Estimates, from a fitted model

For each compound: ML-estimated Debye temperature [K]; ML-estimated formation energy [eV/atom]; ML-estimated thermal conductivity [W/(m K)]; ML-estimated melting point [K]; ML-estimated Young's modulus [GPa]
calcium holmium molybdenum oxide Ca2HoMoO6 480 -3.09 2.3 2124 170
Li0.23H0.77F 368 -2.04 2.8 326 30
La2Cu7 intermetallic 229 -0.15 24 1140 70
Ca3As4In2 263 -0.92 1.9 1490 72
GdCo3Ir intermetallic 285 -0.30 13 1691 170
tetragonal copper strontium telluride CuSrTe2 (I-42d) 192 -0.97 6.3 1201 49
HoMgCu4 intermetallic 296 -0.24 39 1182 110
Na5.97K0.03TlSb4 178 -0.41 0.71 809 27
europium thallium selenide EuTlSe2 160 -1.37 1.0 1325 49
indium iron antimonide In0.1Fe0.9Sb 310 -0.09 3.5 1189 130
Er3Si3ZrPtPd6 280 -1.03 7.4 1736 150
NbCrZr intermetallic 298 -0.05 17 1872 110
NaNiAs 257 -0.41 9 1096 58
LaRe2SiC 327 -0.47 12 2296 230
lanthanum nitride LaN6 300 -0.07 3.1 867 51
LuGa2 intermetallic 282 -0.63 21 1547 130
barium iridium zinc phosphide Ba0.89Ir3.92Zn0.08P12 395 -0.73 7.3 1812 220
Ta2AsB 417 -0.70 28 2546 330
IrMo4Cl1.8Br0.2O4 284 -1.41 2.7 1427 100
CuIr2Te3.83S0.17 159 -0.27 3.1 1234 65
scandium yttrium hydride Sc0.3Y0.7H1.88 525 -0.76 36 1535 150
W0.5Fe0.5 intermetallic 385 0.05 17 2105 310
cubic cesium rubidium iodide Cs0.1Rb0.9I (Fm-3m) 106 -1.70 1.3 874 13
La3Cu13Rh4 intermetallic 303 -0.25 30 1334 120